The (111) surface of NaTl2InI4 (space group P2/m) (from the bulk band edges) was studied in ML-HSE06, where its valence band maximum below the vacuum level equals 4.91 eV.
Within ML-r²SCAN+rVV10, a (001)-oriented La<sub>2</sub>Ti<sub>2</sub>O<sub>5</sub>Se<sub>2</sub> surface (space group C2/m) (from the bulk band edges) is found to have a valence band maximum below the vacuum level of 6.04 eV.
The (20-1) face of Ba<sub>2</sub>Tl<sub>2</sub>S<sub>3</sub> (barium thallium sulfide) (space group C2/m) (from the bulk band edges) was studied in ML-r2SCAN, where its valence band maximum below the vacuum level equals 4.20 eV.
Within ML-r²SCAN+U, a (100)-oriented BaCo<sub>2</sub>(P<sub>2</sub>O<sub>7</sub>)F<sub>2</sub> surface (space group Pmmn) (from the bulk band edges) is found to have a valence band maximum below the vacuum level of 6.42 eV.
Within ML-HSE06, a (111)-oriented Sr<sub>7</sub>NbSi<sub>2</sub>N<sub>9</sub> surface (space group P2<sub>1</sub>/m) (from the bulk band edges) is found to have a valence band maximum below the vacuum level of 2.63 eV.
The (0001) face of zinc hexafluorostannate (ZnSnF<sub>6</sub>) (space group R-3) (from the bulk band edges) was studied in ML-HSE06, where its valence band maximum below the vacuum level equals 12.00 eV.
The (21-30) surface of MgTe (space group P63mc) (from the bulk band edges) was studied in ML-r2SCAN, where its valence band maximum below the vacuum level equals 6.20 eV.
Within ML-HSE06, a La₃ZnTiS₇(11-20) slab (space group P6₃, no. 173) (from the bulk band edges) is found to have a valence band maximum below the vacuum level of 3.71 eV.
Within ML-r2SCAN, the (001) face of lanthanum oxyhydroxide (LaO(OH)) (space group P2<sub>1</sub>/m) (from the bulk band edges) is found to have a valence band maximum below the vacuum level of 4.71 eV.
Within ML-r2SCAN, the (100) face of RbKV<sub>2</sub>O<sub>6</sub> (rubidium potassium vanadium oxide) (space group C2/c) (from the bulk band edges) is found to have a valence band maximum below the vacuum level of 5.91 eV.
Within ML-r²SCAN+rVV10, a (101)-oriented OS surface (space group Pnma) (from the bulk band edges) is found to have a valence band maximum below the vacuum level of 6.82 eV.
The (100) face of strontium oxide (SrO) (space group Fm-3m) (from the bulk band edges) was studied in ML-HSE06, where its valence band maximum below the vacuum level equals 4.58 eV.